# Surrogate-model predictions for known or invented materials (not calculations)

crystalline Ta3HfN4 on amorphous HfO2 by ML-r2SCAN (remark: a learned potential made the glass) => work of separation with slabs frozen at the interface geometry 1.23 J/m^2
amorphous Al73Lu27 oxide by ML-r2SCAN (remark: a learned potential made the glass) => low-frequency dielectric constant 10.2
a-P2O5-SiO2-HfO2 (36.1 mol% P2O5 and 27.2 mol% HfO2, balance SiO2) by ML-r2SCAN+rVV10 (remark: a learned potential made the glass) => per-atom formation energy -2.78 eV per atom
Si0.875Sn0.125/AlP0.75Sb0.25 on Ge(110) by ML-HSE06 + spin-orbit coupling (remark: this method failed a lab check) => conduction band discontinuity ΔEc (positive if higher in the second layer) 0.17 eV
silver hafnium fluoride (AgHfF5) in Immm by ML-r2SCAN => formation energy -3.20 eV per atom
Ca8Al2Sn2BiTe2N9 in P-1 by ML-r2SCAN and r2SCAN+rVV10 => static dielectric constant ε0 17.1
lutetium palladium oxide (LuPdO3) in P21212 by ML-r2SCAN+U => formation energy -2.23 eV per atom
Ca6Cr2O in Fm-3m, (100) surface by ML-r2SCAN => E_surf 0.59 J/m^2
CuZn (110) coating on ReO3 (110) (rhenium trioxide structure) by ML-r2SCAN+rVV10 (remark: this method failed a lab check) => work of separation (WoS) 0.83 J/m^2
In0.125Al0.6875Ga0.1875N/Al0.3125Ga0.6875N on AlN(10−10) by ML-HSE06 + spin-orbit coupling (remark: this method failed a lab check) => conduction band discontinuity ΔEc (positive if higher in the second layer) 0.05 eV
molybdenum mercury telluride (Mo4HgTe2) in I4/mmm by ML-r2SCAN => formation energy -0.01 eV per atom
a-Te98Si2 by ML-r2SCAN+rVV10 (remark: a learned potential made the glass) => per-atom formation energy 0.13 eV per atom
Hf4Te3SeO4 in P213, (100) surface by ML-r2SCAN => E_surf 0.64 J/m^2
β-AlGa0.5In0.5O3/β-Al1.5In0.25Ga0.25O3 heterojunction, coherently strained to (010)-oriented β-Ga2O3 by an ML model of a dielectric-dependent hybrid + spin-orbit coupling (remark: this method failed a lab check) => valence band discontinuity ΔEv (positive if higher in the first layer) 0.13 eV
scheelite-type LiHoF4 by ML-r2SCAN => electron effective mass m* 1.25 m_0
lutetium iodide (LuI3) in R-3, (01-15) surface, from the bulk band edges by ML-r2SCAN+rVV10 => VBM depth below vacuum 6.70 eV